Estimated by a model fitted to DFT

estimated r²SCAN+rVV10 predicts that a TiAlN₂(001) [rock salt (100)]/ErAs(100) junction has an ideal work of separation (W_sep) of 1.84 J/m².
estimated r²SCAN+rVV10 predicts that a Na(110)/CdCN₂(11-20) junction (remark: this method failed a lab check: work of separation) has an ideal work of separation (W_sep) of 0.95 J/m².
estimated r²SCAN+rVV10 predicts that Bi(0001) on LiAlO₂(100) (γ-LiAlO2 structure) (remark: this method failed a lab check: a work of adhesion's change between two substrates) has a separation work of 0.26 J/m².
estimated r²SCAN+rVV10 gives an Ir(111)/La₁₀Si₈O₃(10-10) junction an ideal work of separation (W_sep) of 3.9 J/m².